# ML estimates

According to ML-HSE06 on a learned potential's paths, Ba migration by the vacancy mechanism in BaNiO2 (Cmcm) (charge: 2, path: the easiest) has a migration barrier of 1.5 eV.
According to ML-r2SCAN on a learned potential's paths, O migration by the vacancy mechanism in C2H8ONI (P-1) (charge: -2, path: the easiest) has a migration barrier of 0.8 eV.
At the ML-HSE06 on a learned potential's paths level, As interstitial migration in Ge₂BAs (I-42d) (path: the easiest) shows a migration barrier of 0.6 eV.
At the ML-HSE06 on a learned potential's paths level, vacancy-mediated Pb self-diffusion in PbZnTeO₆ (P321) (ion charge: 2, path: the easiest) shows a migration barrier of 2.0 eV.
According to ML-HSE06 on a learned potential's paths, vacancy-mediated Zn self-diffusion in ordered Hg₀.₂Zn₀.₈SiAs₂ (I-4) (ion charge: 3, path: the easiest) has a migration barrier of 1.4 eV.
At the ML-HSE06 on a learned potential's paths level, Ca migration by the interstitial mechanism in Ca2Pb (Fm-3m) (charge: 2, path: the easiest) shows a migration barrier of 0.5 eV.
According to ML-r2SCAN on a learned potential's paths, O interstitial migration in Hf₂Zr₂C₃O (R-3m) (path: the easiest) has a migration barrier of 1.4 eV.
According to ML-r2SCAN+rVV10 on a learned potential's paths, vacancy-mediated O self-diffusion in Sb₂O₃ (Pnma) (ion charge: -2, path: the easiest) has a migration barrier of 0.5 eV.
At the ML-r2SCAN+U on a learned potential's paths level, vacancy-mediated Ti self-diffusion in Ti₂WO₇ (P2₁) (ion charge: 2, path: the easiest) shows a migration barrier of 2.1 eV.
According to ML-r2SCAN+U on a learned potential's paths, vacancy-mediated O self-diffusion in Mn₂Ga₂O₇ (Fd-3m) (ion charge: -2, path: the easiest) has a migration barrier of 0.8 eV.
According to ML-r2SCAN on a learned potential's paths, Cu migration by the interstitial mechanism in CuTiO3 (R-3) (charge: 2, path: the easiest) has a migration barrier of 0.8 eV.
According to ML-r2SCAN on a learned potential's paths, Mg interstitial migration in MgGa₂O₄ (Imma) (ion charge: 2, path: the easiest) has a migration barrier of 0.3 eV.
At the ML-HSE06 on a learned potential's paths level, Cs interstitial migration in Cs₉AsTe₃ (Pm-3m) (ion charge: 3, path: the easiest) shows a migration barrier of 0.2 eV.
At the ML-HSE06 on a learned potential's paths level, vacancy-mediated Sb self-diffusion in Sr₃SbAs (P2₁/c) (ion charge: 2, path: the easiest) shows a migration barrier of 1.6 eV.
According to ML-r2SCAN on a learned potential's paths, vacancy-mediated O self-diffusion in SrMoO₄ (I4₁/a) (ion charge: -2, path: the easiest) has a migration barrier of 0.7 eV.
According to ML-r2SCAN on a learned potential's paths, vacancy-mediated C self-diffusion in NbC (Fm-3m) (path: the easiest) has a migration barrier of 3.6 eV.
According to ML-r2SCAN on a learned potential's paths, vacancy-mediated Sr self-diffusion in Zr₆Sn₃Sr₂ (C2/m) (path: the easiest) has a migration barrier of 0.8 eV.
According to ML-r2SCAN on a learned potential's paths, Y migration by the vacancy mechanism in Y2Ge2O7 (C2/m) (charge: 3, path: the easiest) has a migration barrier of 1.6 eV.
According to ML-r2SCAN on a learned potential's paths, N migration by the vacancy mechanism in Al2GaN3 (I422) (charge: -3, path: the easiest) has a migration barrier of 2.7 eV.
According to ML-HSE06 on a learned potential's paths, Ag migration by the interstitial mechanism in AgZn2GaS4 (I-42m) (charge: 1, path: the easiest) has a migration barrier of 0.2 eV.
According to ML-r2SCAN on a learned potential's paths, vacancy-mediated O self-diffusion in Ho₄Zr₃O₁₂ (P-1) (ion charge: -2, path: the easiest) has a migration barrier of 0.8 eV.
According to ML-HSE06 on a learned potential's paths, O migration by the vacancy mechanism in SrCaFeNbO6 (C2/c) (charge: -2, path: the easiest) has a migration barrier of 0.6 eV.
According to ML-r2SCAN on a learned potential's paths, vacancy-mediated Mg self-diffusion in Hf₃Mg₃O (Fd-3m) (path: the easiest) has a migration barrier of 0.5 eV.
At the ML-r2SCAN on a learned potential's paths level, vacancy-mediated Mg self-diffusion in TiMg₂ (Fd-3m) (path: the easiest) shows a migration barrier of 0.2 eV.